| formula | space group | functional | ΔE_f [eV per atom] |
|---|---|---|---|
| HfScLi2N3 | P21/m, monoclinic | ML-r²SCAN+rVV10 | -1.62 |
| CdZnAlAsS2 | R3m, rhombohedral | ML-DFT (r2SCAN) | -0.79 |
| RhRuTa6 | I4/mmm, tetragonal | ML-DFT (r2SCAN) | -0.30 |
| Pd6CrMo | P4/mmm, tetragonal | ML-DFT (r2SCAN) | -0.10 |
| LaCaN4 | P4/mmm, tetragonal | ML-DFT (r2SCAN) | -0.84 |
| GdB | Cmcm, orthorhombic | ML-r²SCAN+rVV10 | -0.40 |
| Zn3PtTe6 | R-3m, rhombohedral | ML-r²SCAN+rVV10 | -0.26 |
| NpCu2K2S4 | C2/m, monoclinic | ML-DFT (r2SCAN) | -1.32 |
| CrScN3 | Pnma | ML-hybrid DFT (HSE06) | -0.78 |
| RuPd4Ni4Ba6 | Imm2, orthorhombic | ML-DFT (r2SCAN) | -0.18 |
| ZnP4 | R-3m, rhombohedral | ML-HSE06+D3 | -0.01 |
| GaPdEu | Pnma, orthorhombic | ML-DFT (r2SCAN) | -0.80 |
| Lu2Se | Cmcm | ML-DFT (r2SCAN) | -1.17 |
| RuMo31 | Fm-3m, cubic | ML-DFT (r2SCAN) | 0.03 |
| Os2MoZr3P | Fd-3m, cubic | ML-DFT (r2SCAN) | -0.66 |
| SrCeHf8In2N8 | R-3m | ML-DFT (r2SCAN) | -1.57 |